A fitted model's guesses for materials that may not exist

| Compound | Symmetry | Method | Hole effective mass m_p* [m0] |
|---|---|---|---|
| K2Ba2Na6Sb11As3O8 | P-1 | ML-r²SCAN | 1.23 |
| YLiTe2 | P-421m | ML-r2SCAN+rVV10 | 0.54 |